| Crystal | Space group | System | Functional | Ionisation energy [eV] |
|---|---|---|---|---|
| C5H10 | P21/c | (111) surface, from the bulk band edges | ML-r²SCAN | 7.34 |
| AgSiP | #160 | (10-17) surface plane, from the bulk band edges | ML-HSE | 5.72 |
| Sr2VN3 | #64 | (021) surface plane, from the bulk band edges | ML-r²SCAN | 2.83 |
| RbP3O8 | #147 | (10-11) surface plane, from the bulk band edges | ML-r²SCAN | 8.16 |
| Mg2ScTaO6 | #146 | (10-11) surface plane, from the bulk band edges | ML-HSE | 7.26 |
| InTaO4 (indium tantalate) | #2 | (001) surface plane, from the bulk band edges | ML-HSE | 8.21 |
| GaHF4 | #161 | (11-26) surface plane, from the bulk band edges | ML-r2SCAN+rVV10 | 11.33 |
| Li7AlIn3Cu2N7 | #147 | (11-21) surface plane, from the bulk band edges | ML-r²SCAN | 3.56 |
| Hf3Sn7O20 | #65 | (100) surface plane, from the bulk band edges | ML-r²SCAN | 7.96 |
| Y3GaO6 | #36 | (100) surface plane, from the bulk band edges | ML-r²SCAN | 4.98 |
| Cs2Rb2CuAg2Bi | #2 | (100) surface plane, from the bulk band edges | ML-r2SCAN+rVV10 | 1.93 |
| ordered MgTe0.2Se0.8 | #119 | (1110) surface plane, from the bulk band edges | ML-HSE | 6.20 |
| Y24Al7OsO48 | #8 | (010) surface plane, from the bulk band edges | ML-r²SCAN | 3.35 |
| FeCuNiSO4 | #1 | (101) surface plane, from the bulk band edges | ML-HSE | 5.59 |
| SnGeMoO6 | #102 | (100) surface plane, from the bulk band edges | ML-r²SCAN | 6.55 |
| Zn5Se4F2 | #141 | (100) surface plane, from the bulk band edges | ML-HSE | 6.43 |